Machine-learning estimates, not calculations

Formula  Symmetry  Case  Method  Result
wurtzite GaN  -  1NN complex of one Ga atom in an interstitial position with Y at a site normally held by Ga  ML-HSE06  Fermi-level-dependent binding energy at the conduction band's bottom 0.54 eV
HfSiO4  I41/amd  Y_Si-V_O complex  surrogate HSE06  energy released by the reaction Y_Si(-1) + v_O(-2) → Y_Si–v_O(-3) 0.2 eV
bulk hexagonal BN  -  nearest-neighbor pair of a Ni interstitial and Be substituting for B  estimated HSE06  binding energy (positive if they attract) (Be_B(-1) + Ni_i(+1) → Be_B–Ni_i(0)) 1.8 eV
monoclinic HfO2  P21/c  Sc on Hf's site next to Si on Hf's site  ML-HSE06  defect-pair binding energy for Sc_Hf(-1) + Si_Hf(+1) → Sc_Hf–Si_Hf(0) 0.54 eV
quartz (SiO2)  P3221  carbon atom occupying a silicon site paired with substitutional strontium on the silicon sublattice  estimated HSE06  binding energy with pair and constituents neutral 1.93 eV
diamond cubic Si  -  Ag occupying one Si site immediately neighbouring the Zr-on-Si substitution  estimated HSE06  binding energy (positive if they attract) (Fermi level at mid-gap) 0.7 eV
4H-SiC  -  substitutional S on the C sublattice paired with a Li atom at an interstitial site  ML-predicted HSE06  neutral-state association energy 1.13 eV
wurtzite AlN  P63mc  Cd on Al's site next to Mg on Al's site  ML-predicted HSE06  fixed-charge binding energy for Cd_Al(+1) + Mg_Al(0) → Cd_Al–Mg_Al(+1) 0.19 eV
zinc-blende GaAs  -  nearest-neighbor pair of Si in place of one As atom and a Mo_Ga substitution  estimated HSE06  energy released by the reaction Mo_Ga(+2) + Si_As(-1) → Mo_Ga–Si_As(+1) 0.85 eV
β-Ga2O3  -  Mo on Ga's site next to interstitial H  ML-estimated HSE06  binding energy (attraction positive) for Mo_Ga(0) + H_i(+1) → Mo_Ga–H_i(+1) 0.1 eV
sapphire (Al2O3)  -  1NN complex of a single Ti atom replacing Al with the Cu_i defect  ML-estimated HSE06  binding energy for Ti_Al(+1) + Cu_i(+3) → Ti_Al–Cu_i(+4) -1.2 eV
zinc-blende BAs  -  B monovacancy in the first coordination shell of one F atom in place of a host As atom  ML-predicted HSE06  pair binding energy at total charge +1 2.69 eV